These calculated values have been blurred a little, so none is exact

wurtzite AlN, nearest-neighbor pair of Mg in place of one Al atom and Be substituting for Al by approximate HSE06 → complex binding energy, Be_Al(-1) + Mg_Al(-1) → Be_Al–Mg_Al(-2) -0.67 eV
wurtzite GaN, nearest-neighbour pair of a single In atom replacing Ga and substitutional In on the Ga site by approximate HSE06 → neutral complex dissociation energy 0.38 eV
germanium, first-neighbour pair formed by one O atom in an interstitial position and the Ga_Ge substitutional defect by approximate HSE06 → charge-neutral pair binding energy 0.35 eV
bixbyite Y2O3, F on O's site next to a vacancy of O by approximate HSE06 → binding energy (positive if they attract) (F_O(+1) + v_O(0) → F_O–v_O(+1)) 0.15 eV